Surrogate-model predictions

We ran ML-r2SCAN+rVV10 on YH2 (111) (Fm-3m) on NiSb2 (010) (Pnnm) and found that its work of separation per unit area is 1.36 J/m².